1. Pd(110)/ML arsenene: ML-r2SCAN+rVV10 energy per unit area to separate the interface into unrelaxed slabs 2.64 J m-2
2. monolayer BiOBr on Y(0001): ML-r2SCAN+rVV10 energy per unit area to separate the interface into unrelaxed slabs 1.71 J m-2
3. ZrSiSe/ML PbI2: ML-r2SCAN+rVV10 energy per unit area to separate the interface into unrelaxed slabs 0.21 J m-2
4. monolayer MoSSe (S side down) on TiSe2: ML-r2SCAN+rVV10 energy per unit area to separate the interface into unrelaxed slabs 0.28 J m-2
5. VS2/ML MoSSe (S side down): ML-r2SCAN+rVV10 energy per unit area to separate the interface into unrelaxed slabs 0.34 J m-2
6. monolayer MoTe2 on VTe2: ML-r2SCAN+rVV10 energy per unit area to separate the interface into unrelaxed slabs 0.31 J m-2
7. monolayer MoSi2N4 on Td-MoTe2: ML-r2SCAN+rVV10 energy per unit area to separate the interface into unrelaxed slabs 0.27 J m-2
8. Ru(10-10)/ML phosphorene: ML-r2SCAN+rVV10 energy per unit area to separate the interface into unrelaxed slabs 5.21 J m-2
9. Bi(0001)/ML InSe: ML-r2SCAN+rVV10 energy per unit area to separate the interface into unrelaxed slabs 0.25 J m-2
10. Sb(0001)/ML SnSe: ML-r2SCAN+rVV10 energy per unit area to separate the interface into unrelaxed slabs 0.37 J m-2
11. Ti2CCl2/ML GaTe: ML-r2SCAN+rVV10 energy per unit area to separate the interface into unrelaxed slabs 0.21 J m-2
12. NiTe2/ML Bi2Te3: ML-r2SCAN+rVV10 energy per unit area to separate the interface into unrelaxed slabs 0.29 J m-2